Properties predicted by machine learning for known or invented materials

DyMg2In3 in P4/mmm, neutral Mg vacancy, Mg-rich by ML-DFT-r2SCAN => energy of formation 0.58 eV
cubic Pd$_2$CoZr in Fm$\bar{3}$m, neutral cobalt vacancy (VCo), Co-rich limit by ML-DFT-r2SCAN => energy of formation 0.61 eV